ML-r2SCAN predicts that Ba₂OS (Cm) has a magnitude of the hydrostatic piezoelectric strain constant of 7.17 pC/N.
ML-r2SCAN+U and HSE06 gives K2V5O13 (I4mm) a magnitude of the hydrostatic piezoelectric strain constant of 5.99 pC/N.
ML-r2SCAN predicts that CdFrB₂N₃O₉ (R3) has a magnitude of the hydrostatic piezoelectric strain constant of 0.39 pC/N.
ML-r2SCAN gives Cd2BeGe2O7 (P-421m) a magnitude of the hydrostatic piezoelectric strain constant of 0.12 pC/N.
ML-r2SCAN predicts that Ga₄CdAs₄Se (R3m) has a magnitude of the hydrostatic piezoelectric strain constant of 0.36 pC/N.
ML-r2SCAN predicts that MgGa4P4Se (R3m) has a magnitude of the hydrostatic piezoelectric strain constant of 0.27 pC/N.
ML-r2SCAN predicts that Ca₄Sr₅Ge₆S₅O₁₆ (P3m1) has a magnitude of the hydrostatic piezoelectric strain constant of 0.81 pC/N.
ML-r2SCAN gives YBi2ErO6 (R3) a magnitude of the hydrostatic piezoelectric strain constant of 35.89 pC/N.
ML-r2SCAN predicts that Mg4P6N12S (I-43m) has a magnitude of the hydrostatic piezoelectric strain constant of 0.00 pC/N.
ML-r2SCAN predicts that SrCa₂Si₂O₇ (P4̄2₁m) has a magnitude of the hydrostatic piezoelectric strain constant of 0.00 pC/N.
ML-r2SCAN predicts that OsC₃O₃F₂ (P3₁) has a magnitude of the hydrostatic piezoelectric strain constant of 4.99 pC/N.
ML-r2SCAN+rVV10 and r2SCAN predicts that MoOBr₄ (I4) has a magnitude of the hydrostatic piezoelectric strain constant of 16.79 pC/N.
ML-r2SCAN predicts that ZnCdTeS (R3m) has a magnitude of the hydrostatic piezoelectric strain constant of 0.71 pC/N.
ML-r2SCAN predicts that Ga₂ZnSeS₃ (P1) has a magnitude of the hydrostatic piezoelectric strain constant of 0.30 pC/N.
ML-r2SCAN predicts that Ga₇O₁₀ (R32) has a magnitude of the hydrostatic piezoelectric strain constant of 0.08 pC/N.
ML-r2SCAN and HSE06 gives Eu₇Br₂At₁₂ (Fmm2) a magnitude of the hydrostatic piezoelectric strain constant of 1.25 pC/N.
ML-r2SCAN and HSE06 predicts that La3BTiS7 (P63) has a magnitude of the hydrostatic piezoelectric strain constant of 5.38 pC/N.
ML-r2SCAN gives Nb2Al7In2Ga5O24 (P1) a magnitude of the hydrostatic piezoelectric strain constant of 5.31 pC/N.
ML-r2SCAN gives InAuTh (F4̄3m) a magnitude of the hydrostatic piezoelectric strain constant of 0.03 pC/N.
ML-r2SCAN predicts that Zn2TiMoN4 (Pm) has a magnitude of the hydrostatic piezoelectric strain constant of 3.36 pC/N.
ML-r2SCAN predicts that AlAgSiS₄ (I4̄) has a magnitude of the hydrostatic piezoelectric strain constant of 0.02 pC/N.
ML-r2SCAN predicts that LuBi₂YO₆ (R3) has a magnitude of the hydrostatic piezoelectric strain constant of 36.28 pC/N.
ML-r2SCAN gives PtNa₂Se₂ (Cmc2₁) a magnitude of the hydrostatic piezoelectric strain constant of 0.66 pC/N.
ML-r2SCAN and HSE06 predicts that Be4HgTe5 (P3m1) has a magnitude of the hydrostatic piezoelectric strain constant of 0.78 pC/N.
ML-r2SCAN predicts that Al2TeSe2 (Cc) has a magnitude of the hydrostatic piezoelectric strain constant of 2.04 pC/N.
ML-r2SCAN predicts that Ca4YO(BO3)3 (Cm) has a magnitude of the hydrostatic piezoelectric strain constant of 2.80 pC/N.
ML-r2SCAN+rVV10 and r2SCAN gives copper iodate (Cu(IO₃)₂) (P2₁) a magnitude of the hydrostatic piezoelectric strain constant of 30.01 pC/N.
ML-r2SCAN gives Al₄ZnSb₄Se (R3m) a magnitude of the hydrostatic piezoelectric strain constant of 0.51 pC/N.
ML-r2SCAN predicts that Na3PS4 (P-421c) has a magnitude of the hydrostatic piezoelectric strain constant of 0.00 pC/N.
ML-r2SCAN gives Ag2BiInS4 (Pmn21) a magnitude of the hydrostatic piezoelectric strain constant of 4.16 pC/N.
ML-r2SCAN gives SnHfCa₂O₆ (R3) a magnitude of the hydrostatic piezoelectric strain constant of 6.75 pC/N.
ML-r2SCAN gives Bi₂P₄O₁₃ (C222₁) a magnitude of the hydrostatic piezoelectric strain constant of 0.04 pC/N.